# Values estimated by a neural network for possibly hypothetical materials (not calculations)

[ML-DFT-r2SCAN] GdV6Ge6 (P6/mmm), (20-21) surface: work function = 4.16 eV
[ML-DFT-r2SCAN] MgAl2B9Pd (R3m), (0001) surface: surface energy γ = 1.76 J/m^2
[ML-DFT-HSE06] TaSi7Ag3Se4S14 (Pnma): predicted band-gap energy = 2.44 eV
[ML-r²SCAN+rVV10] Ta3SIBr6 (P3m1): hole mass = 7.5 m0
[ML-HSE06 + spin-orbit coupling] interface of Ga0.75In0.25As with AlP0.4375As0.5625, strained to Ge (110) (remark: this method failed a lab check): Ec(AlAs0.5625P0.4375) - Ec(In0.25Ga0.75As) = 0.16 eV
[ML-DFT-r2SCAN] Ir17Si6Zr77 metallic glass (remark: a learned potential made the glass): E_form = -0.39 eV/atom
[ML-DFT-r2SCAN] Zr2V3Be (P4bm): predicted band-gap energy = 0.00 eV
[ML-DFT-HSE06] BaSrZn2O2Se2 (P3m1), oxygen-site carbon (C(O)) (remark: further charges may be stable): (1+/0) charge transition level above the VBM = 1.59 eV
[ML-r²SCANh] CsNbN2 (Pca21): electronic contribution to the dielectric constant = 5.21
[ML-DFT-r2SCAN] TiTaAlC (P-6m2): bulk modulus B0 = 177 GPa
[ML-r²SCAN+rVV10] CuSc2O4 (Cmce): predicted band-gap energy = 0.94 eV
[ML-r²SCAN+rVV10] Pt(111) (Fm-3m)/B6P(10-11) (R-3m), lattice match 2 (remark: this method failed a lab check): work of separation = 4.36 J/m^2